Estimates for ideal, clean interfaces

ML-estimated r2SCAN+rVV10 predicts that P6₃/mmc Nd(0001) on top of Fddd TiSi₂(010) has a work of separation of 2.6 J/m². ML-estimated r2SCAN+rVV10 predicts that the B-terminated ScB₂(11−21)/Ga(010) interface (remark: this method has passed no lab check, and failed one on pairs that react) has a work of separation of 2.5 J/m².